{"formula": "ErH2 on a Si(001) substrate, with segregated Ga", "xc": "ML-r2SCAN", "interfacial energy γ [J/m^2]": 0.53}
{"formula": "orthorhombic Zr2PtAl", "sg": "Imm2", "case": "(132) facet", "xc": "ML-r2SCAN", "surface energy per unit area [J/m^2]": 1.76}
{"formula": "V2FeGeP3O11", "sg": "P21", "case": "at 300 K", "xc": "ML-r2SCAN", "lattice thermal conductivity without isotope scattering [W/(m·K)]": 2.96}
{"formula": "monoclinic MgCu11Ge", "sg": "C2/m", "xc": "ML-r2SCAN", "predicted energy band gap [eV]": 0.00}
{"formula": "monoclinic V2Fe3Co4", "sg": "C2/m", "case": "(001) facet", "xc": "ML-r2SCAN", "surface energy per unit area [J/m^2]": 2.60}
{"formula": "orthorhombic Eu2PdGe", "sg": "Amm2", "case": "(010) facet", "xc": "ML-r2SCAN", "electron work function [eV]": 2.62}
{"formula": "tetragonal Pd33Se4", "sg": "P4/mmm", "xc": "ML-r2SCAN+rVV10", "predicted energy band gap [eV]": 0.00}
{"formula": "a-Ta0.79Hf0.11Sc0.1O2.345", "xc": "ML-r2SCAN+rVV10", "remark": "a learned potential made the glass", "tensile modulus [GPa]": 99}
{"formula": "orthorhombic Ca6ZnGa2Au3", "sg": "Pmmn", "xc": "ML-r2SCAN", "predicted energy band gap [eV]": 0.00}
{"formula": "Mg(SO4)2", "sg": "C2/m", "xc": "ML-r2SCAN+rVV10", "m_h* [m_e]": 7.8}
{"formula": "a-Ge0.31Sb0.18Se0.26S0.25", "xc": "ML-r2SCAN", "remark": "a learned potential made the glass", "static dielectric constant ε_0": 18.5}
{"formula": "monoclinic Cs2Lu3Ti3Cl5O17", "sg": "C2/m", "case": "at 300 K", "xc": "ML-r2SCAN", "lattice thermal conductivity without isotope scattering [W/(m·K)]": 1.97}